Source of all values: a machine-learned model estimating the named method's output, not calculations or measurements. Some random noise has been added.

According to surrogate r2SCAN meta-GGA, the solute segregation energy (energy with the dopant at its preferred interface site less that with it in the semiconductor) for an interface between Mo (bcc) and Ge(001) containing a single Cu interstitial (remark: an idealized interface) equals -1.35 eV.
With exchange and correlation described by surrogate r2SCAN meta-GGA, the segregation energy (energy change on moving the dopant from inside the semiconductor to its most stable interface site) for Co at an interstitial site at the junction of YZn (relaxed from COD 1541248) and Si(001) (remark: an idealized interface) is -2.09 eV.
The value we adopt for the surrogate r2SCAN+rVV10 relaxed adhesion energy (work per area to split the interface, minimized over which surface keeps the impurity) of a film of Al(111) on HfC(110) with 4.4 C atoms per square nanometre at the interface (remark: this method has passed no lab check, and failed one on pairs that react) is about 3.0 J/m^2.
Entry for interstitial Mn at the interface of Ge(111) with an overlayer of Sc (hcp) (remark: an idealized interface): surrogate r2SCAN meta-GGA dopant segregation energy = -2.8 eV.
Modelling a substitutional N impurity at the Ge site complexed with a vanadium interstitial defect in zincblende Si0.5Ge0.5 (alloy with ordered site occupancy) with surrogate HSE06 hybrid DFT, one finds that the E_bind for neutral defects (isolated defects minus complex) is 2.39 eV.
The surrogate r2SCAN+rVV10 data give the work of separation after relaxation for the RuAl(110)/VC(110) junction incorporating B at 0.50 monolayer coverage (remark: this method has passed no lab check, and failed one on pairs that react) as 3.8 J/m^2.
Within the surrogate r2SCAN meta-GGA approximation, the bulk-to-interface segregation energy for the Ag_i defect in the interfacial region of Ti₅Ge₃/SiGe(110) (remark: an idealized interface) takes the value -0.99 eV.
